Output of a DFT surrogate for known or invented materials

ML-r2SCAN+rVV10 gives the (010) facet of C$_{3}$H$_{12}$BN in #14 an ionization potential of 6.84 eV.
ML-r2SCAN+rVV10 gives Ag$_{3}$BiTe$_{3}$ in #148 a bulk modulus of 38.3 GPa.
an ML model of a dielectric-dependent hybrid+SOC predicts that a SrSnO$_{3}$/SrZrO$_{3}$ heterostructure on PbZrO$_{3}$(001) (remark: this method failed a lab check) has a VBO (SrSnO$_{3}$ relative to SrZrO$_{3}$) of -0.04 eV.
ML-r²SCAN gives HfZr$_{12}$Bi$_{3}$ in #47 a predicted energy band gap of 0.00 eV.
ML-r2SCAN+rVV10 with HSE06 band edges predicts that a cubic GeTe (100)/CuAlS$_{2}$ (110) stack has a VBO (GeTe relative to CuAlS$_{2}$) of 1.22 eV.
ML-r²SCAN gives Ta$_{6}$Al$_{11}$Cr$_{9}$Hg$_{2}$ in #36 a bulk modulus of 126 GPa.
ML-r2SCAN+rVV10 predicts that SnBi$_{2}$Se in #166 has a formation energy of -0.11 eV atom⁻¹.
ML-r2SCAN+rVV10 gives the Se (10-10)/SiS$_{2}$ (010) interface (remark: this method failed a lab check) an interfacial work of separation of 0.17 J/m^2.
ML-PBEsol gives Bi$_{4}$Ti$_{5}$BO$_{17}$F in #1 a formation energy of -2.43 eV atom⁻¹.
ML-r2SCAN+rVV10 predicts that the (101) surface of NaCuTe in Pnma has an ionization potential of 3.28 eV.
ML-r2SCAN with HSE06 band edges predicts that the 3C-SiC (100)/Ti$_{2}$N interface (remark: this method failed a lab check) has an n-type barrier height of 0.37 eV.
ML-r2SCAN+U gives a neutral F vacancy (V$_{\mathrm{F}}$) in CsNiInF$_{6}$ in #74 (μ_F at the F-rich limit) a defect formation energy of 4.93 eV.
ML-r2SCAN with HSE06's shift predicts that amorphous Si$_{29.7}$Ca$_{14.6}$O$_{18.9}$N$_{36.7}$ (remark: a learned potential made the glass; this method failed a lab check) has a predicted optical gap E$_{opt}$ from Tauc extrapolation of 4.69 eV.
ML-r2SCAN with HSE06 band edges predicts that the GaSb (110)/MgY interface (remark: this method failed a lab check) has an n-type barrier height of 0.29 eV.
ML-HSE06 gives BaMg$_{2}$N$_{2}$ in #164 a predicted energy band gap of 2.00 eV.
an ML model of a dielectric-dependent hybrid+SOC gives a Ba$_{0.5}$Sr$_{0.5}$TiO$_{3}$/Ba$_{0.5}$Sr$_{0.5}$Hf$_{0.25}$Ti$_{0.75}$O$_{3}$ heterostructure on LaLuO$_{3}$(001) (remark: this method failed a lab check) a VBO (Ba$_{0.5}$Sr$_{0.5}$TiO$_{3}$ relative to Ba$_{0.5}$Sr$_{0.5}$Hf$_{0.25}$Ti$_{0.75}$O$_{3}$) of 0.24 eV.
ML-r2SCAN+rVV10 predicts that the (001) facet of NaAlC$_{2}$N$_{4}$ in #63 has an ionization potential of 5.25 eV.
ML-r2SCAN+rVV10 predicts that Rb$_{3}$Ag$_{3}$Ta$_{2}$S$_{8}$ in #5 has a m$_{h}$* of 1.68 m₀.
ML-r²SCAN predicts that In3Cu4Ge2 in C2/m has a predicted energy band gap of 0.00 eV.
ML-r²SCAN gives PrMn$_{2}$Tl$_{2}$BPd$_{6}$ in #225 a bulk modulus of 117 GPa.
ML-r2SCAN+rVV10 gives the (01-1) surface of C24H28I2N4Pd in P-1 a γ$_{surf}$ of 0.09 J/m^2.
ML-r2SCAN+rVV10 with HSE06 band edges predicts that a GaAs (100)/CuInO$_{2}$ (01-12) stack has a VBO (GaAs relative to CuInO$_{2}$) of 1.08 eV.
ML-r2SCAN+rVV10 predicts that amorphous boron silicon aluminum oxide (B$_{0.59}$Si$_{0.29}$Al$_{0.12}$O$_{1.645}$) (remark: a learned potential made the glass) has a material density of 2.05 g/cm3.
ML-r2SCAN+rVV10 predicts that amorphous Zr$_{15.2}$Sr$_{10.4}$Hf$_{9.6}$Si$_{4.8}$O$_{40.8}$N$_{19.2}$ (remark: a learned potential made the glass) has a material density of 5.87 g/cm3.
ML-HSE06 gives Mg2O(CN2) in P-4m2 a predicted energy band gap of 4.69 eV.
ML-r2SCAN+rVV10 predicts that amorphous Hf$_{27.8}$Si$_{11.9}$O$_{22.3}$N$_{38}$ (remark: a learned potential made the glass) has an energy of formation of -2.22 eV atom⁻¹.
ML-r²SCAN gives LiScO2 in R-3m (remark: without LO-TO splitting) a highest Γ-point phonon frequency of 583 cm^-1.
ML-r²SCAN gives ordered Ga$_{0.25}$Al$_{0.75}$N in #6 (temperature: 300) an isotopically pure average lattice thermal conductivity at 300 K (r2SCAN, BTE) of 151 W/mK.
ML-r2SCAN+rVV10 with HSE06 band edges predicts that a BeSe (110)/CaB$_{2}$O$_{4}$ (001) stack has a VBO (BeSe relative to CaB$_{2}$O$_{4}$) of 2.70 eV.
ML-r²SCAN gives NiBe$_{3}$ in #51 an ω$_{p}$ of 5.53 eV.
ML-r2SCAN and PBEsol+U gives Hf2Zn3Cd6S13 in P1 a total (electronic + ionic) dielectric constant of 9.8.
ML-r2SCAN+rVV10 gives CuBSiTe$_{4}$ in #82 a m$_{h}$* of 0.42 m₀.